ML-r2SCAN gives ordered ZnTe0.5S0.5 (space group P-4m2) a highest lattice vibrational frequency of 299 cm-1. ML-r2SCAN predicts that Ge2InAlS4 (space group I-42m) has a highest lattice vibrational frequency of 469 cm-1. ML-r2SCAN predicts that AlYCa2S5 (space group C2/c) has a highest lattice vibrational frequency of 521 cm-1. ML-r2SCAN predicts that ordered Mg0.5Cd0.5O (space group R-3m) has a highest lattice vibrational frequency of 594 cm-1. ML-r2SCAN gives Tb2CuS2O14Mo2 (space group P-1) a highest lattice vibrational frequency of 1203 cm-1. ML-r2SCAN predicts that Ni4Al4TiMg2S (space group P-1) has a highest lattice vibrational frequency of 415 cm-1. ML-r2SCAN gives BiLiOS (space group P4/nmm) a highest lattice vibrational frequency of 579 cm-1. ML-r2SCAN predicts that CoH4As2S4 (space group R-3) has a highest lattice vibrational frequency of 2648 cm-1. ML-r2SCAN+rVV10 predicts that Zn3AsSe4I (space group P63mc) has a highest lattice vibrational frequency of 285 cm-1. ML-r2SCAN+rVV10 predicts that vanadium tetrasulphide (VS4) (space group C2/c) has a highest lattice vibrational frequency of 581 cm-1. ML-r2SCAN predicts that MnCa6N5 (space group P63/mcm) has a highest lattice vibrational frequency of 774 cm-1. ML-r2SCAN gives neodymium(III) phosphate (NdPO4) (space group I41/a) a highest lattice vibrational frequency of 1132 cm-1.